compound & symmetry & system & method & result \\
\hline
CN & Pnnm & at 300 K & ML-r2SCAN & lattice thermal conductivity without isotope scattering 323 W/m·K \\
RaNb$_{2}$O$_{6}$ & Cmcm & - & ML-r2SCAN & κ$_{L}$ (avg., isotopically pure, 300 K, r2SCAN-BTE) 2.65 W/m·K \\
YbAlS3 & Aea2 & at 300 K & ML-r2SCAN & lattice thermal conductivity without isotope scattering 2.72 W/m·K \\
stannite CuZn$_{2}$GaS$_{4}$ & - & - & ML-r²SCAN+rVV10 & κ$_{L}$ (avg., isotopically pure, 300 K, r2SCAN-BTE) 16.3 W/m·K \\
CrPoF$_{6}$ & R$\bar{3}$ & at 300 K & ML-r²SCAN+U & lattice thermal conductivity without isotope scattering 3.21 W/m·K \\
AgInSnS$_{4}$ & I$\bar{4}$ & at 300 K & ML-r²SCAN+rVV10 & lattice thermal conductivity without isotope scattering 1.98 W/m·K \\
YScTe$_{3}$ & P2$_{1}$/m & - & ML-r2SCAN & κ$_{L}$ (avg., isotopically pure, 300 K, r2SCAN-BTE) 2.49 W/m·K \\
CsRbMoSe$_{4}$ & P2$_{1}$/m & temperature: 300 & ML-r²SCAN+rVV10 & κ$_{L}$ (avg., isotopically pure, 300 K, r2SCAN-BTE) 0.34 W/m·K \\
LiBaO$_{2}$ & P$\bar{1}$ & - & ML-r2SCAN & κ$_{L}$ (avg., isotopically pure, 300 K, r2SCAN-BTE) 2.01 W/m·K \\
Sr$_{3}$MgSc$_{4}$Ge$_{6}$O$_{22}$ & P$\bar{1}$ & temperature: 300 & ML-r2SCAN & κ$_{L}$ (avg., isotopically pure, 300 K, r2SCAN-BTE) 2.93 W/m·K \\
LuIn$_{2}$Se$_{3}$S$_{2}$ & P2$_{1}$/c & - & ML-r²SCAN+rVV10 & κ$_{L}$ (avg., isotopically pure, 300 K, r2SCAN-BTE) 1.22 W/m·K \\
W(SO3)2 & P21/c & at 300 K & ML-r²SCAN+U & lattice thermal conductivity without isotope scattering 2.24 W/m·K \\
ScB$_{3}$O$_{6}$ & R3 & temperature: 300 & ML-r2SCAN & κ$_{L}$ (avg., isotopically pure, 300 K, r2SCAN-BTE) 16.3 W/m·K \\
AcMg$_{2}$H$_{7}$ & P1 & at 300 K & ML-r2SCAN & lattice thermal conductivity without isotope scattering 4.6 W/m·K \\
SrHgSiS$_{4}$ & Pnn2 & - & ML-r²SCAN+rVV10 & κ$_{L}$ (avg., isotopically pure, 300 K, r2SCAN-BTE) 0.77 W/m·K \\
LiMgSiS & Pc & temperature: 300 & ML-r²SCAN+rVV10 & κ$_{L}$ (avg., isotopically pure, 300 K, r2SCAN-BTE) 5.0 W/m·K \\
ZnGa2ZrN4 & I-42m & temperature: 300 & ML-r2SCAN & κ$_{L}$ (avg., isotopically pure, 300 K, r2SCAN-BTE) 50 W/m·K \\
SrPdO$_{3}$ & R3c & at 300 K & ML-r2SCAN & lattice thermal conductivity without isotope scattering 5.2 W/m·K \\
BaYBS$_{4}$ & P2$_{1}$/m & temperature: 300 & ML-r2SCAN & κ$_{L}$ (avg., isotopically pure, 300 K, r2SCAN-BTE) 1.25 W/m·K \\
NaTlCuCl6 & C2 & - & ML-r²SCAN+rVV10 & κ$_{L}$ (avg., isotopically pure, 300 K, r2SCAN-BTE) 0.73 W/m·K \\
Zn$_{8}$SiGeN$_{8}$ & Pbca & - & ML-r2SCAN & κ$_{L}$ (avg., isotopically pure, 300 K, r2SCAN-BTE) 3.14 W/m·K \\
Sm$_{3}$GaFeHg$_{3}$S$_{13}$ & P222$_{1}$ & at 300 K & ML-r2SCAN & lattice thermal conductivity without isotope scattering 0.77 W/m·K \\
CaZn(CO$_{3}$)$_{2}$ & R$\bar{3}$ & at 300 K & ML-r2SCAN & lattice thermal conductivity without isotope scattering 4.3 W/m·K \\
Mg$_{6}$HfO$_{8}$ & Fm$\bar{3}$m & - & ML-r2SCAN & κ$_{L}$ (avg., isotopically pure, 300 K, r2SCAN-BTE) 7.8 W/m·K \\